| Crystal | Space group | Theory | Estimated E_gap [eV] |
|---|---|---|---|
| CrWGeO₈ | C222₁, No. 20 | ML-HSE06 | 3.04 |
| Ge4Se3S | P-1 | ML-HSE06 | 1.44 |
| Ti₂TlCrCl₁₂ | P1̄, No. 2 | ML-HSE06 | 2.75 |
| AgInZrTe₃ | P2₁/m, No. 11 | ML-HSE06 | 0.29 |
| HgW₂Te₄ | P3̄m1, No. 164 | ML-G0W0 with spin-orbit coupling | 1.05 |
| AlGa2Tc4Te8Mo8S16 | P-4m2 | ML-HSE06 | 0.76 |
| CaLa2BeAl2Ge2O12 | I41/acd | ML-HSE06 | 5.49 |
| ordered Zn₂Ga₀.₅Al₂.₅S₆ | P1, No. 1 | ML-HSE06 | 3.69 |
| Fe₄SiS₈ | P4̄m2, No. 115 | ML-HSE06 | 1.33 |
| Th₃SbAs₃ | R3c, No. 161 | ML-GW (G0W0 from r2SCAN) | 0.61 |
| Li₅Cu₂F₁₂ | C2/m, No. 12 | ML-HSE06 | 1.16 |
| CaCuPdF₆ | C2/c, No. 15 | ML-HSE06 | 3.64 |
| Na₂PaTe₃ | C2/m, No. 12 | ML-HSE06 | 2.16 |
| Ca3Y | P63/mmc | ML-HSE06 | 0.00 |
| Ra₂Sr₂Zr₃SnO₁₂ | C2, No. 5 | ML-HSE06 | 5.32 |
| YMo2PO9 | C2/c | an ML model of an optimally tuned hybrid with spin-orbit coupling | 3.73 |
| Li4Ga2Si21 | Ama2 | ML-HSE06 | 0.65 |
| Al10Si2Se19 | Pm | ML-HSE06 | 2.14 |
| Li₂₆AgBi₉ | P31m, No. 157 | ML-HSE06 | 0.66 |
| CsSbSe2 | P-1 | ML-DD-RSH-CAM with spin-orbit coupling | 2.65 |
| SrSc₂Te₄ | Pnma, No. 62 | ML-HSE06 | 1.07 |
| Cs₂MgGe₄ | Imm2, No. 44 | ML-HSE06 | 1.80 |
| LaTcO₃ | Pnma, No. 62 | ML-HSE06 | 1.72 |
| Ga₃O₄ | Fd3̄m, No. 227 | ML-HSE06 | 0.00 |